Properties predicted by machine learning (not first-principles results):

Crystal, Method, Remark, Estimated Tauc gap [eV]
amorphous W0.83La0.17O0.66N1.39, ML-r2SCAN with HSE06's shift, a learned potential made the glass; this method failed a lab check, 2.85
amorphous Ca72La28 oxynitride with 15% N, ML-r2SCAN with HSE06's shift, a learned potential made the glass; this method failed a lab check, 3.00
amorphous Si79La21 oxide, ML-r2SCAN with HSE06's shift, a learned potential made the glass; this method failed a lab check, 6.58
amorphous Sb43Se54S3 (at.%), ML-r2SCAN with HSE06's shift, a learned potential made the glass; this method failed a lab check, 1.32